Estimated by a model fitted to DFT

formula & functional & remark & W$_{sep}$ [J/m^2] \\
\hline
Si$_3$Ge(110) (P-4m2) [diamond structure (100)] on Si(100) (Fd-3m) & estimated r²SCAN+rVV10 & - & 2 \\
Pd(111) (Fm-3m) on Cu$_6$Sn$_5$(100) (C2/c) & estimated r²SCAN+rVV10 & - & 3.2 \\
I4/mmm NbGa3(101) on Pnma MoO3(100) & estimated r²SCAN+rVV10 & this method failed a lab check: work of separation & 1.5 \\
Pnma Nb2C(100) on R-3m NaLuS2(0001) & estimated r²SCAN+rVV10 & this method failed a lab check: work of separation & 1.3 \\
TiAl$_3$(101) (I4/mmm) on ZnO(10-10) (P6$_3$mc) & estimated r²SCAN+rVV10 & this method failed a lab check: work of separation & 2.1 \\
YTaO$_4$(010)/In(101) interface & estimated r²SCAN+rVV10 & this method failed a lab check: a work of adhesion's change between two substrates & 0.4 \\
NbN(10-10) (P-6m2) on CdAs$_2$(100) (I4$_1$22) & estimated r²SCAN+rVV10 & this method failed a lab check: work of separation & 0.7 \\
Ac(111) (Fm-3m) on LaMg$_3$(111) (Fm-3m) & estimated r²SCAN+rVV10 & - & 1.6 \\
P4/mmm FePd(001) on P63/mmc Pt2Si3(10-10) & estimated r²SCAN+rVV10 & - & 3.5 \\
Pm-3m AuZn(100) on P63/mmc Lu(10-10) & estimated r²SCAN+rVV10 & - & 3.6 \\
Ca$_2$Si(001) (Pnma) on Sr$_2$SnS$_4$(010) (Ama2) & estimated r²SCAN+rVV10 & - & 1.5 \\
CaIn$_2$P$_2$(10-10) (P6$_3$/mmc) on Ba$_3$V$_2$O$_8$(01-12) (R-3m) & estimated r²SCAN+rVV10 & - & 0.5 \\
Ag(001) on NbN(001) (rock salt structure) & estimated r²SCAN+rVV10 & this method has passed no lab check, and failed one on pairs that react & 1.5 \\
Fd-3m LaPt2(100) on Pnma GdScO3(001) & estimated r²SCAN+rVV10 & this method failed a lab check: work of separation & 1.9 \\
CuInO$_2$(01-12) (R-3m) on CuScS$_2$(11-20) (P3m1) & estimated r²SCAN+rVV10 & - & 1.1 \\
VN(110)/Ta(110) interface & estimated r²SCAN+rVV10 & this method has passed no lab check, and failed one on pairs that react & 4.7 \\